compound & space group & theory & remark & top zone-centre optical mode [cm-1] \\
\hline
ordered In₀.₇₅Al₀.₂₅P & Pmn2₁ & ML-HSEsol & without LO-TO splitting & 420 \\
MgAl₂TiO₆ & R3 & ML-r2SCAN+U & without LO-TO splitting & 752 \\
SrAu₁₂B₆ & R3̄m & ML-DFT-r2SCAN & without LO-TO splitting & 668 \\
HgSi₃ & P4̄m2 & ML-DFT-r2SCAN & without LO-TO splitting & 456 \\
K₂AgSb & Cmcm & ML-r2SCAN+rVV10 & without LO-TO splitting & 191 \\
SnZn & Pm3̄m & ML-DFT-r2SCAN & without LO-TO splitting & 136 \\
Rb2Ti(IO3)6 & R-3 & ML-DFT-r2SCAN & without LO-TO splitting & 848 \\
Cs₆Mn₈P₉ & R3̄m & ML-HSEsol & without LO-TO splitting & 380 \\